Properties predicted by machine learning for known or invented materials (not simulated directly):

ML-HSE06 hybrid DFT run on C6H12MgO14P2 (space group P-1) finished: predicted energy gap including spin-orbit interaction = 4.76 eV
ML-r2SCAN+rVV10 run on Cs12GaGe4NbSe18 (space group Cm) finished: volume per atom = 37.7 Å³/atom
ML-r2SCAN+U run on Sr2Ra(AlO3)2 (space group R-3) finished: F_vib including zero-point energy at 600 K = -74 meV atom⁻¹
ML-r2SCAN meta-GGA run on CdRbB3O6 (space group C2/c) finished: mass per unit volume = 3.54 g/cm³
ML-r2SCAN shifted to the HSE06 gap run on GdNaP4O12 (space group P21/m) finished: long-wavelength refractive index = 1.566
ML-r2SCAN+rVV10 run on Nb3Sn(100) [Pm-3n]/MgAg(110) [Pm-3m] finished: work function of Nb3Sn minus that of MgAg = -0.35 eV
ML-r2SCAN meta-GGA run on Al2Au4Y2La (space group C2/m) finished: average elastic wave velocity v_m = 2.00 km/s
ML-PBE0 run on CrMoBa4Si8B4O28 (space group Fmm2) finished: largest site-resolved magnetic moment = 2.81 μ_B
ML-r2SCAN meta-GGA run on Rh6SrP4 (space group P-6m2) finished: lowest-energy plasmon = 19.9 eV
ML-r2SCAN+U run on Ge2MoO6 (110) surface (space group C2/c) finished: predicted E_g,surf = 1.39 eV
ML-r2SCAN meta-GGA run on GaZnY2O (space group P4/mmm) finished: Poisson's coefficient ν = 0.253
ML-r2SCAN+U+rVV10 run on HgMoO4 (space group P-1) finished: bulk modulus (K) = 48 GPa